# Estimates from a network trained on simulations for real and hypothetical materials

ML-DFT-r2SCAN gives Sc2HfAuN [P4/mmm] a ħω_p of 2.96 eV.
ML-DFT-r2SCAN gives In$_{3}$CuSb$_{3}$Se$_{8}$ [R-3m] a ħω_p of 2.71 eV.
ML-DFT-r2SCAN predicts that Zr$_{2}$Ni$_{2}$Os$_{2}$InAl [P-4m2] has a ħω_p of 3.56 eV.
ML-r2SCAN+rVV10, from the Fermi surface gives TlMoO2F [P3121] an average plasma frequency ω$_{p}$ of 1.71 eV.
ML-DFT-r2SCAN gives Ca$_{2}$Ni$_{4}$InGa$_{3}$ [P-4m2] a ħω_p of 4.61 eV.
ML-DFT-r2SCAN gives Nb$_{2}$Ru$_{2}$In$_{3}$Ge [Cm] a ħω_p of 2.64 eV.
ML-DFT-r2SCAN gives TiRu2Zn2 [I4/mmm] a ħω_p of 3.43 eV.
ML-r2SCAN+rVV10 predicts that La$_{5}$CoBi$_{2}$ [P4/m] has a ħω_p of 1.95 eV.